Formula & Symmetry & Theory & ε_s \\
\hline
orthorhombic Sn2In2CuAgS8 & No. 44 & ML-r²SCAN & 14 \\
trigonal TaFeCaO6 & No. 149 & ML-r2SCAN+U and PBEsol+U & 24 \\